These calculated values have been blurred a little, so none is exact

Formula; Symmetry; Case; Method; Remark; Result
4H-SiC; -; C on Si's site next to Sc on Si's site; approximate HSE06; -; binding energy of the 0 complex 0.59 eV
HfSiO4; I41/amd; complex of N at an O site and P in place of one Si atom; approximate HSE06; -; energy gain upon N_O(-1) + P_Si(+1) → N_O–P_Si(0) 0.98 eV
β-Ga2O3; C2/m; 1NN complex of Cl on the O sublattice with F occupying one O site; approximate HSE06; -; pair binding energy at total charge +2 -0.15 eV
bulk 2H-WSe2; -; complex of the P-on-Se substitution and the Ta-on-W substitution at nearest-neighbour separation; approximate HSE06; -; energy released by the reaction P_Se(-1) + Ta_W(-1) → P_Se–Ta_W(-2) -0.28 eV
polar orthorhombic HfO2; -; Ti on Hf's site next to interstitial H; approximate HSE06; -; binding energy of the pair in charge state +1 0.37 eV
wurtzite GaN; -; Mn on the Ga sublattice adjacent to the O_N substitutional defect; approximate HSE06; -; pair binding energy at total charge +1 0.48 eV
wurtzite AlN; -; substitutional Y on the Al site adjacent to the Li_Al substitutional defect; approximate HSE06; -; pair binding energy (Li_Al(-1) + Y_Al(0) → Li_Al–Y_Al(-1)) 0.23 eV
bulk hexagonal BN; -; C on B's site next to a vacancy of N; approximate HSE06; C_B–v_N can rearrange into a lower defect; binding energy in the neutral charge state 2.02 eV
zinc-blende AlAs; -; Be_Al-H_i pair; approximate HSE06; -; binding energy of the pair in charge state 0 0.94 eV
α-quartz SiO2; P3221; Mg at a site normally held by Si next to substitutional S on the O site; approximate HSE06; the host may rearrange around Mg_Si(0); pair binding energy at total charge 0 4.03 eV
sinoite (Si2N2O); -; O_N substitution beside a N_O substitution; approximate HSE06; -; charge-neutral pair binding energy 3.59 eV
monoclinic ZrO2; -; nearest-neighbor pair of the O vacancy and substitutional C on the O sublattice; approximate HSE06; -; binding energy associated with C_O(-2) + v_O(+2) → C_O–v_O(0) 1.8 eV
2H-MoS2; -; nearest-neighbor pair of a Ta_Mo substitution and a Se_S substitution; approximate HSE06; -; binding energy, neutral complex from neutral partners 0.51 eV
zinc-blende GaAs; F-43m; Cu substituting for Ga next to the As vacancy; approximate HSE06; v_As can rearrange into a lower defect; complex binding energy for total charge +1 1.38 eV
alpha-Al2O3; R-3c; Cl-on-O substitution in the first coordination shell of a single Ge atom replacing Al; approximate HSE06; the host may rearrange around Cl_O(-1); binding energy (positive if they attract) (Cl_O(-1) + Ge_Al(-1) → Cl_O–Ge_Al(-2)) 2.1 eV
tetragonal SrTiO3; I4/mcm; Mg_Ti substitution paired with a strontium vacancy; approximate HSE06; "sensitive to the host's soft mode; the perfect host can distort, which the reference lacks; Mg_Ti–v_Sr(-4) may not be converged"; pair binding energy for a Fermi level at mid-gap -0.46 eV